{"formula": "ZnCo6SbO12", "sg": "R-3", "xc": "ML-r²SCAN", "E_coh [eV per atom]": 4.71}
{"formula": "Sc2Mn2SiSeSO6", "sg": "C2", "xc": "ML-r²SCAN", "E [GPa]": 102}
{"formula": "BaAu2Ga", "sg": "Pnma", "xc": "ML-r²SCAN", "imaginary part of the dielectric function at 633 nm": 17.0}
{"formula": "Mg2CrC3", "sg": "Cmc21", "xc": "ML-r²SCAN", "θCW [K]": 146}
{"formula": "CrMo2Te4S2", "sg": "Pc", "xc": "ML-r2SCAN+rVV10", "d ln M/d ln V": 0.58}
{"formula": "silver(111) bonded to WSi-terminated W5Si3-structured pentatungsten trisilicide (110)", "xc": "ML-r2SCAN+rVV10", "remark": "this method failed a lab check", "equilibrium contact angle [°]": 7}
{"formula": "C8H9Ta3O3", "sg": "P21", "xc": "ML-r2SCAN+rVV10 shifted to the HSE06 gap", "index of refraction n for 589 nm light": 2.34}
{"formula": "Pd4Au8Ga", "sg": "Pmm2", "xc": "ML-r²SCAN", "imaginary part of the interband dielectric function at 1 eV": 31.9}